Output of a DFT surrogate for possibly hypothetical materials (not calculations).

According to ML-r2SCAN, tetragonal Na7PS30Ta14Th3 [#129] has a cohesive energy of 5.6 eV/atom.

At the ML-r2SCAN+rVV10 level, tetragonal Si2SnTi2 [#139] shows a cohesive energy of 5.0 eV/atom.

At the ML-r2SCAN level, monoclinic NpO10P2Y2 [#14] shows a cohesive energy of 6.5 eV/atom.

At the ML-r2SCAN level, Ti8NbV3Ir6 [I4/mmm] shows a cohesive energy of 6.4 eV/atom.

At the ML-r2SCAN level, monoclinic N8O [#11] shows a cohesive energy of 4.0 eV/atom.

At the ML-r2SCAN level, trigonal Ga3In2O6Pt [#164] shows a cohesive energy of 4.7 eV/atom.

At the ML-r2SCAN level, tetragonal AsAuFePd4 [#123] shows a cohesive energy of 4.2 eV/atom.

According to ML-r2SCAN+rVV10, NH4Pb2 [I-42m] has a cohesive energy of 3.1 eV/atom.

According to ML-r2SCAN+rVV10, rhombohedral Ho5P3 [#166] has a cohesive energy of 5.6 eV/atom.

According to ML-r2SCAN, tetragonal RuY2Zr [#123] has a cohesive energy of 5.3 eV/atom.

According to ML-r2SCAN, NbO-type NW has a cohesive energy of 6.7 eV/atom.

At the ML-r2SCAN+rVV10 level, LiRb2CaH5 [Immm] shows a cohesive energy of 2.3 eV/atom.